- AlLaN₂ in P2₁/c, monoclinic: ML-HSE06 refractive index n 2.41
- CaSnN2 in I-42d: ML-r²SCAN refractive index n 2.39